- SbCrS₂ in P2/c: ML-DFT (r2SCAN) cohesion energy calculated with SO coupling 3.62 eV per atom
- Ca₂Au₄Mg₃Ge in P-4m2: ML-DFT (r2SCAN) cohesion energy calculated with SO coupling 3.34 eV per atom
- CrB-type NdGa: ML-DFT (r2SCAN) cohesion energy calculated with SO coupling 4.08 eV per atom
- TiMoTe4 in C2/m: ML-r2SCAN+rVV10 cohesion energy calculated with SO coupling 3.79 eV per atom
- MgZr₅Ru₄ in P4/mmm: ML-DFT (r2SCAN) cohesion energy calculated with SO coupling 6.01 eV per atom
- TeVAl₂ in I4/mmm: ML-DFT (r2SCAN) cohesion energy calculated with SO coupling 3.70 eV per atom
- Sr₂Co₃PtSi₄ in P-4m2: ML-DFT (r2SCAN) cohesion energy calculated with SO coupling 4.66 eV per atom
- Mn₂PtAu₉ in P4/mmm: ML-DFT (r2SCAN) cohesion energy calculated with SO coupling 3.80 eV per atom